Rough figures, taken from calculations and perturbed at random

| formula | symmetry | case | method | remark | result |
|---|---|---|---|---|---|
| litharge-type SnO | - | C atom at an interstitial site in charge state -2 | approximate r2SCAN | In r2SCAN a form with the displaced host atom further from the guest, or the host further rearranged, lies up to 0.8 eV below the lowest compact form | rate-limiting migration barrier (within the (0 0 1) plane) 1.07 eV |
| W | - | Mn on W moving with a neighbouring V_W, bcc | approximate r2SCAN | - | energy barrier for diffusion (excluding formation) (in all three dimensions) 2.17 eV |
| SnO2 | P42/mnm | Pd migration by the interstitial mechanism, rutile, charge +2 | approximate HSE06 | - | kinetic barrier to long-range diffusion (along [0 0 1]) 0.19 eV |
| zinc-blende BAs | - | vanadium interstitial migration, +1 charge state, unpaired electrons: 2 | approximate r2SCAN | - | migration barrier (in all three dimensions) 3.04 eV |